* ScPd₃(111) [Pm3̄m]/YCrO₃(100) [Pnma]: ML-r2SCAN+rVV10 with HSE06 band edges (remark: this method failed a lab check) electron Schottky barrier 1.9 eV
* amorphous Si₆₀Te₄₀: an ML model of a learned potential specific mass 4.0 g/cm^3
* IrGe₂Sn₆ in #71: ML-r2SCAN bulk modulus K 70 GPa
* amorphous 68.2SiO₂·13.6Ga₂O₃·18.2SnO₂: ML-r2SCAN+rVV10 (remark: a learned potential made the glass) gravimetric density 3.4 g/cm^3
* ZnLaAsO in #129, Zr replacing La: ML-DD-RSH-CAM (remark: further charges may be stable) (+/0) donor level above the valence band 1.3 eV
* Cu2ZnSiSe3S in Cm: ML-r2SCANh low-frequency dielectric constant 9
* KSb₅O₁₂ in #160, vacancy-mediated Sb self-diffusion, ion charge: 2, path: the easiest: ML-HSE06 on a learned potential's paths activation energy for migration 2.0 eV
* Ge/In0.75Al0.25As0.8125P0.1875 on ZnSe0.75Te0.25(110): ML-HSE06 + spin-orbit coupling (remark: this method failed a lab check) CBO (In₀.₇₅Al₀.₂₅As₀.₈₁₂₅P₀.₁₈₇₅ − Ge) 0.1 eV